Rough figures, taken from calculations and perturbed at random

approximate HSE06 gives substitutional Al on the Hf sublattice next to Sr in place of one Hf atom in HfO2 [Pca21] (remark: the host may rearrange around Al_Hf–Sr_Hf(0)) a binding energy of the 0 complex of 1.65 eV.